Estimated by a model fitted to DFT

estimated HSE06 hybrid DFT gives a pair made of a Ca-on-Ga substitution and a C-on-Ga substitution in wurtzite GaN in P63mc, No. 186 (remark: shallow levels aren't counted) a (0/+) defect level above the top of the valence band of 0.83 eV.

estimated HSE06 hybrid DFT gives Ge on Si's site next to Y on Si's site in alpha-quartz SiO2 in P3221 a pair binding energy (Ge_Si[0] + Y_Si[2+] ⇌ (Ge_Si-Y_Si)[2+], positive = bound) of 0.28 eV.

ML-HSE06 hybrid DFT predicts that Ga migration by the interstitial mechanism in Al2O3 in R-3c (corundum, charge -1) has a migration barrier of 1.69 eV.

ML-estimated HSE06 hybrid DFT gives As on O's site next to In on Hf's site in HfO2 in Pca21 a pair binding energy (As_O[7+] + In_Hf[-] ⇌ (As_O-In_Hf)[6+], positive = bound) of 1.84 eV.